compound	symmetry	functional	average longitudinal optical (LO) phonon energy [meV]
HfPt<sub>2</sub>F<sub>8</sub>	C2/m, monoclinic	ML-r2SCAN+rVV10 and r2SCAN	49.0
Sr<sub>2</sub>ZnGe<sub>2</sub>OS<sub>6</sub>	P-42<sub>1</sub>m, tetragonal	ML-r2SCAN meta-GGA	34.0
CaCd2ZnS4	Pc	ML-r2SCAN+rVV10 and r2SCAN	36.8
LiZrInS<sub>4</sub>	Imma, orthorhombic	ML-r2SCAN meta-GGA	35.3